Note: every value here is a machine-learned estimate of the named method's result; none was calculated or measured. Some random noise has been added.

Note on substitutional Re on the B site as a nearest neighbour of W occupying one B site in BAs (F-43m): neutral complex binding energy with estimated HSE06 is 0.4 eV.
As for an interstitial Mo atom where AuSn (relaxed from COD 1510301) meets Si(001) (remark: an idealized interface), the best-site segregation energy (interface minus semiconductor interior) with estimated r2SCAN comes out at about -2.1 eV.
Estimated HSE06 | a defect pair in bulk 2H-WSe2 with the Co_i defect next to Ru at a site normally held by W | neutral binding energy (referenced to the two isolated neutral defects, positive if pairing is favoured) | about 1.5 eV
Note that the estimated r2SCAN segregation energy per dopant atom for an extra W atom between lattice sites at the boundary between Ge(110) and a film of TiSi2 (remark: an idealized interface) is -3.83 eV.
Note that the estimated r2SCAN work of adhesion (energy per area to part the interface into relaxed surfaces, leaving the impurity where the energy is lower) for Pt3Sn(111) in contact with PbO(001) (litharge structure) across an interface containing O at a dose of 6.3e14 cm^-2 (remark: not checked against measurements) is 0.3 J/m².
Here the pair binding strength (energy by which the neutral pair lies below its separate neutral constituents) for monolayer WS2 with Au substituting for W sitting right next to an extra Al atom on the monolayer is given by estimated HSE06 as 3.9 eV.
This section concerns SiGe (F-43m) with the Pt_Si substitutional defect sitting right next to a single Si vacancy, whose defect binding energy (pair and separate parts all uncharged, positive means bound) in estimated HSE06 is about 2.3 eV.
Checked the estimated HSE06 defect binding energy (pair and separate parts all uncharged, positive means bound) for a single As atom replacing Te in the first coordination shell of Cr substituting for Te in monolayer MoTe2 and got 1.0 eV.
